Values estimated by a neural network for materials that may not exist (not simulated directly):

formula; space group; system; method; ionization energy [eV]
CsNaPaS3; P21/m; (001) surface; ML-r2SCAN; 1.5
trigonal MnCaO2; P3m1, trigonal; (11-20) surface; ML-r2SCAN; 3.3